MgTiBeSe2O2 (Pa-3) was studied in ML-r2SCAN+rVV10, where its mh equals 0.93 m_e.
Interstitial K in KNiTa3O9 (P-6c2) (in the growth that favours it most) was studied in ML-r2SCAN with HSE06 band edges (remark: further charges may be stable), where its defect formation enthalpy with the Fermi energy at midgap equals 0.80 eV.